Surrogate-model predictions for possibly hypothetical materials:

crystal  space group  method  remark  highest phonon wavenumber at q = 0 (without LO–TO splitting) [cm^-1]
Li2CuN4O12  P21/c  ML-DFT (r2SCAN)  without LO-TO splitting  1562